These calculated values have been blurred a little, so none is exact

[approximate HSE06] wurtzite gallium nitride in P63mc, defect pair of Sn replacing Ga and In replacing Ga: association energy (E_F at the CBM, energy cost of separating the pair) = -0.13 eV
[approximate HSE06] alpha-quartz silica in P3221, defect pair of F replacing O and F replacing O: (0/2-) transition level above the valence band = 7.29 eV
[approximate HSE06] wurtzite aluminum nitride in P63mc, Y replacing Al: (+/0) donor level above the valence band = 0.16 eV
[approximate r2SCAN] ZnS in F-43m, Si migration by the vacancy mechanism, zinc-blende, on Zn's site, paired with a vacancy of Zn, charge 0: 3D migration barrier = 2.72 eV
[approximate HSE06] B1 magnesium oxide, defect pair of N replacing O and Ga replacing Mg: (0/2-) transition level above the valence band = 6.72 eV
[approximate r2SCAN] YF3 in Pnma, Cu migration by the interstitial mechanism, orthorhombic, charge +2, unpaired electrons: 1: migration energy (E_m) parallel to [0 1 0] = 1.8 eV
[approximate HSE06] diamond cubic silicon, defect pair of N in an interstitial position and Sb at a substitutional site: (2+/+) double donor level above the valence band = -0.05 eV
[approximate r2SCAN] 4H-silicon carbide, Zn_{i} diffusion, neutral: (0 0 1) in-plane migration barrier = 0.95 eV
[approximate HSE06] theta-alumina, defect pair of an Al vacancy and Ga replacing Al (remark: the host may rearrange around v_Al(+1)): association energy (Ga_{Al}[0] + V_{Al}[+] -> (Ga_{Al}-V_{Al})[+], energy cost of separating the pair) = -0.17 eV
[approximate HSE06] HfO2 (hafnium oxide) in Pca21, defect pair of Y replacing Hf and C replacing O: association energy (C_{O}[2-] + Y_{Hf}[-] -> (C_{O}-Y_{Hf})[3-], energy cost of separating the pair) = -0.67 eV
[approximate HSE06] C in Fd-3m, Be on C's site next to Ge on C's site: (0/-) acceptor level below the conduction band = 1.58 eV
[approximate HSE06] baddeleyite (zirconia), defect pair of Ti replacing Zr and Mg replacing Zr: association energy (Mg_{Zr}[0] + Ti_{Zr}[0] -> (Mg_{Zr}-Ti_{Zr})[0], energy cost of separating the pair) = -0.12 eV